Estimated by a model fitted to DFT

surrogate HSE06 run on cubic BN, complex of substitutional Si on the N site and a single Ag atom replacing B at nearest-neighbour separation finished: binding energy (positive if they attract) (between neutral defects) = 3.71 eV
ML-predicted HSE06 run on ferroelectric orthorhombic HfO2, 1NN complex of the Lu_Hf substitutional defect with a single Sc atom replacing Hf finished: energy gain upon Lu_Hf(-1) + Sc_Hf(-1) → Lu_Hf–Sc_Hf(-2) = -0.15 eV
estimated r2SCAN run on diamond, C-site F with an adjacent C vacancy with charge +1 finished: migration barrier = 6.02 eV
ML-predicted HSE06 run on zinc-blende GaAs, Ca at a Ga site next to an extra, interstitial F atom finished: Fermi-level-dependent binding energy at the conduction band's bottom = 0.12 eV
estimated HSE06 run on α-quartz SiO2, 1NN complex of an extra Li atom between lattice sites with the F_i defect finished: complex binding energy, F_i(-1) + Li_i(-1) → F_i–Li_i(-2) = -0.19 eV
ML-predicted r2SCAN run on ZrO2 [P21/c], Nb in interstitial configuration carrying total charge +3, monoclinic finished: long-range migration barrier = 2.33 eV
ML-estimated HSE06 run on ZrSiO4 [I41/amd], Sb on the Zr sublattice in the first coordination shell of one Re atom in place of a host Si atom (remark: shallow levels aren't counted) finished: transition level for -2/-3 relative to the VBM = 6.28 eV
ML-estimated HSE06 run on 2H-WSe2, Nb_W substitution paired with selenium at a tungsten site finished: energy released by the reaction Nb_W(-1) + Se_W(0) + h⁺ → Nb_W–Se_W(0) = 0.21 eV
surrogate HSE06 run on β-Ga2O3, Sn_Ga-N_i complex finished: energy released by the reaction Sn_Ga(+1) + N_i(-1) → Sn_Ga–N_i(0) = 0.62 eV
surrogate r2SCAN run on ZrN [Fm-3m], zinc migration by the vacancy mechanism, rock-salt, on N's site, paired with a vacancy of N finished: rate-limiting migration barrier = 3.7 eV
estimated r2SCAN run on SiC, F on interstitial sites in the +1 charge state, 3C finished: migration barrier = 2.3 eV
ML-predicted HSE06 run on LiTaO3 [R3c], Be atom at an interstitial site in the +2 charge state, rhombohedral finished: migration enthalpy = 1.06 eV
ML-HSE06 run on wurtzite AlN, Fe on Al's site next to Nb on Al's site finished: binding energy in the neutral charge state = 1.51 eV
ML-predicted HSE06 run on α-GaN, As substituting for N and one Hf atom in place of a host Ga atom on neighbouring sites (remark: shallow levels aren't counted) finished: ε(+2/+1) above the valence band maximum = 0.04 eV
estimated HSE06 run on rock-salt MgO, first-neighbour pair formed by a single Mg vacancy and one Cl atom in an interstitial position finished: pair binding energy (v_Mg(+1) + Cl_i(+1) → v_Mg–Cl_i(+2)) = 2.39 eV
estimated HSE06 run on bixbyite In2O3, Cl on O's site next to P on O's site finished: binding energy (positive if they attract) (Cl_O(+1) + P_O(+1) → Cl_O–P_O(+2)) = -0.07 eV
ML-predicted HSE06 run on zinc-blende AlAs, complex of substitutional Li on the Al sublattice and interstitial Cl finished: binding energy (positive if they attract) (Li_Al(-2) + Cl_i(+1) → Li_Al–Cl_i(-1)) = 1.47 eV
surrogate HSE06 run on rutile SnO2, Nb_Sn-Te_O complex finished: equilibrium binding energy at the valence band's top = -0.9 eV
ML-HSE06 run on zinc-blende ZnTe, S on the Te site paired with a Te vacancy, q = -2 finished: migration barrier = 2.27 eV
ML-predicted r2SCAN run on Si2N2O, interstitial Co atoms carrying total charge -1, orthorhombic finished: kinetic barrier to long-range diffusion = 0.49 eV
ML-estimated HSE06 run on α-Al2O3, nearest-neighbor pair of a Mo_Al substitution and Be in place of one Al atom finished: complex binding energy with E_F at mid-gap = 0.72 eV
ML-estimated HSE06 run on germanium, arsenic at a germanium site paired with a C_i interstitial (remark: shallow levels aren't counted) finished: +1/0 thermodynamic level (from VBM) = 0.38 eV
ML-predicted HSE06 run on silicon, Na at an interstitial site adjacent to the O_Si substitutional defect (remark: shallow levels aren't counted) finished: transition level above valence band (+1/0) = 0.66 eV
estimated HSE06 run on rutile GeO2 [P42/mnm], nearest-neighbor pair of magnesium in place of one germanium atom and copper substituting for germanium (remark: shallow levels aren't counted) finished: transition level for -3/-4 relative to the VBM = 2.49 eV